# Neural-network predictions for possibly hypothetical materials (not calculations)

formula  symmetry  functional  α at 589 nm (direct transitions only) [per μm]
monoclinic P₂H₆C₃N₂O₅  P2₁/c, #14  ML-r2SCAN+rVV10 shifted to the HSE06 gap  0
Mg4Mn6HgF24  R3  ML-r2SCAN+U shifted to the HSE06 gap  0
rhombohedral Co₂ZnGeO₆  R3, #146  ML-r2SCAN+U shifted to the HSE06 gap  0
cubic ScKFr₂I₆  Fm-3m, #225  ML-r2SCAN+rVV10 shifted to the HSE06 gap  0
triclinic Mg₃B₂O₆  P-1, #2  ML-r2SCAN shifted to the HSE06 gap  0
triclinic Pb₂B₂Se₅  P1, #1  ML-r2SCAN shifted to the HSE06 gap  1
rhombohedral Mg₃PbRb₄F₁₂  R-3m, #166  ML-r2SCAN shifted to the HSE06 gap + spin-orbit coupling  0
Pb4H13N3NiS6Co2  P-1  ML-r2SCAN+rVV10 shifted to the HSE06 gap  0
cubic BaCs₆Cl₈  Fm-3m, #225  ML-r2SCAN+rVV10 shifted to the HSE06 gap  0
monoclinic CrKP₂O₇  P2₁/c, #14  ML-r2SCAN+U shifted to the HSE06 gap  0
tetragonal ordered Mg₀.₅Hg₀.₅O  I-42d, #122  ML-r2SCAN shifted to the HSE06 gap  6
Cs2MgCdAs2  P-4m2  ML-r2SCAN+rVV10 shifted to the HSE06 gap  6
BaBeV2O7  P21/c  ML-r2SCAN shifted to the HSE06 gap  0
orthorhombic Li₂VO₆P  Pna2₁, #33  ML-r2SCAN shifted to the HSE06 gap  0
triclinic Ag₅Na₅Sb₂Se₄S₄  P-1, #2  ML-r2SCAN shifted to the HSE06 gap  3
orthorhombic Ti₂FeO₄  Imma, #74  ML-r2SCAN+U shifted to the HSE06 gap  12